Machine-learning estimates, not calculations

estimated HSE06 gives an As–As defect pair (As_N–As_N) in aluminum nitride (AlN) (remark: shallow levels aren't counted) a (3+/2+) level's depth below the conduction band minimum of 5.31 eV.
estimated HSE06 gives Ge on Si's site next to Te on C's site in 4H-SiC in P63mc (remark: shallow levels aren't counted) a (2+/0) level relative to the valence band maximum of 2.38 eV.
estimated HSE06 predicts that an As–Cu defect pair (As_La–Cu_i) in rhombohedral lanthanum aluminate in R-3c, #167 (remark: shallow levels aren't counted) has a (4+/3+) level relative to the valence band maximum of 1.76 eV.
ML-HSE06 predicts that a P–vacancy defect pair (P_O–V_Ga) in monoclinic gallium oxide has a pairing energy for (P_O-V_Ga)[0] formed from P_O[+] + V_Ga[−] (positive means attraction) of 4.5 eV.
estimated HSE06 predicts that a S–Te defect pair (S_O–Te_O) in alpha-quartz silica has a pairing energy for (S_O-Te_O)[+] formed from S_O[0] + Te_O[+] (positive means attraction) of 0.94 eV.
estimated HSE06 predicts that the Nb–vacancy pair moving on the Mg sublattice in magnesium oxide (MgO) (2- charge state) has a migration barrier of 2.81 eV.
ML-r2SCAN gives Br interstitial migration in hafnium oxide (HfO2) in P21/c, #14 (monoclinic, 3+ charge state) a migration barrier of 2.32 eV.
surrogate HSE06 gives W on Zn's site next to interstitial O in ZnTe in F-43m a pairing energy for (W_Zn-O_i)[2+] formed from W_Zn[2+] + O_i[0] (positive means attraction) of 0.24 eV.
ML-r2SCAN predicts that the Ba–vacancy pair moving on the Ti sublattice in titanium dioxide (TiO2) in P42/mnm, #136 (rutile, 6- charge state) has a migration barrier of 2.3 eV.
ML-estimated HSE06 gives a Ta–Y defect pair (Ta_In–Y_Zn) in IGZO (InGaZnO4) in P2/m, #10 (an ordered alloy) a pairing energy for E_F at the VBM (positive means attraction) of -0.36 eV.
ML-estimated HSE06 predicts that an As–Hf defect pair (As_Zr–Hf_Si) in zircon-type ZrSiO4 (remark: shallow levels aren't counted) has a (−/3−) level relative to the valence band maximum of 5.59 eV.
ML-estimated r2SCAN predicts that the Cu–vacancy pair moving on the Si sublattice in cobalt disilicide (CoSi2) in Fm-3m, #225 (fluorite-type) has a migration barrier of 1.69 eV.
ML-estimated HSE06 predicts that a Na–Sc defect pair (Na_Zr–Sc_Zr) in monoclinic zirconia has a pairing energy for E_F at the CBM (positive means attraction) of -0.46 eV.
ML-HSE06 predicts that a Sn–Cl defect pair (Sn_Ga–Cl_i) in gallium arsenide (GaAs) has a pairing energy for (Sn_Ga-Cl_i)[0] formed from Sn_Ga[+] + Cl_i[−] (positive means attraction) of 0.44 eV.
surrogate HSE06 gives a C–K defect pair (C_N–K_i) in β-silicon nitride (remark: shallow levels aren't counted) a (+/0) level relative to the valence band maximum of 1.28 eV.
ML-predicted HSE06 predicts that a Be–Y defect pair (Be_Al–Y_Al) in α-alumina has a pairing energy for (Be_Al-Y_Al)[0] formed from Be_Al[0] + Y_Al[0] (positive means attraction) of 0.51 eV.
ML-HSE06 gives a Ge–Ta defect pair (Ge_W–Ta_W) in 2H-tungsten diselenide (remark: shallow levels aren't counted) a (−/2−) level relative to the valence band maximum of 0.82 eV.
ML-estimated HSE06 predicts that a Pd–Ni defect pair (Pd_Si–Ni_i) in silicon (Si) has a pairing energy for (Pd_Si-Ni_i)[0] formed from Pd_Si[0] + Ni_i[0] (positive means attraction) of 0.5 eV.
ML-estimated HSE06 predicts that a Ge–N defect pair (Ge_La–N_i) in A-type lanthanum oxide (remark: shallow levels aren't counted) has a (2−/4−) level's depth below the conduction band minimum of 0.62 eV.
surrogate HSE06 predicts that a Sn–Ga defect pair (Sn_Ga–Ga_i) in gallium phosphide (GaP) has a pairing energy for (Sn_Ga-Ga_i)[3+] formed from Sn_Ga[+] + Ga_i[2+] (positive means attraction) of -0.83 eV.
estimated HSE06 predicts that Ga on Al's site next to P on Al's site in zinc-blende AlAs in F-43m (remark: shallow levels aren't counted) has a (2+/+) level relative to the valence band maximum of 1.13 eV.
surrogate HSE06 predicts that Au interstitial migration in hafnium silicate (HfSiO4) in I41/amd, #141 (zircon-type, 3+ charge state) has a migration barrier of 0.99 eV.
ML-estimated HSE06 predicts that germanium at the cerium position next to iodine at the oxygen position in ceria (ceric oxide) has a pairing energy for (Ge_Ce-I_O)[+] formed from Ge_Ce[0] + I_O[+] (positive means attraction) of 1.45 eV.
surrogate HSE06 predicts that a Si–F defect pair (Si_Zn–F_i) in zinc oxide (ZnO) has a pairing energy for E_F at the CBM (positive means attraction) of 1.07 eV.
ML-estimated HSE06 predicts that a Mg–W defect pair (Mg_Si–W_Si) in sinoite (disilicon dinitride oxide) (remark: shallow levels aren't counted) has an acceptor ionization energy (0/−) of 3.55 eV.
estimated HSE06 gives a Lu–Si defect pair (Lu_Zn–Si_Zn) in zinc-blende ZnS a pairing energy for (Lu_Zn-Si_Zn)[+] formed from Lu_Zn[+] + Si_Zn[0] (positive means attraction) of 0.51 eV.
ML-predicted HSE06 predicts that a B–La defect pair (B_Zr–La_Zr) in ordered Hf0.5Zr0.5O2 in Pc, #7 (an ordered alloy) (remark: shallow levels aren't counted) has a (0/2−) level relative to the valence band maximum of 1.46 eV.
ML-HSE06 gives a Na–O defect pair (Na_Mo–O_S) in 2H-molybdenum disulfide (remark: shallow levels aren't counted) a (2−/3−) level relative to the valence band maximum of 1.06 eV.
ML-r2SCAN gives Te migration by the interstitial mechanism in BAs in F-43m (zinc-blende, charge 0) a migration barrier of 1.82 eV.
ML-estimated HSE06 gives a Mn–P defect pair (Mn_Sc–P_Sc) in cubic scandium oxide a pairing energy for (Mn_Sc-P_Sc)[−] formed from Mn_Sc[−] + P_Sc[0] (positive means attraction) of 0.57 eV.
estimated HSE06 predicts that C on N's site next to Zr on B's site in h-BN in P63/mmc (remark: shallow levels aren't counted) has a (+/0) level relative to the valence band maximum of 0.8 eV.
surrogate r2SCAN predicts that Be interstitial migration in carbon (C) in Fd-3m, #227 (diamond-cubic, 2+ charge state) has a migration barrier of 1.19 eV.